Estimates for ideal, clean interfaces

estimated r2SCAN+rVV10 gives R-3m Bi4Se3(0001) on R-3 La4Ti3O12(0001) (remark: this method failed a lab check: work of separation) a W_sep of 0.37 J m⁻².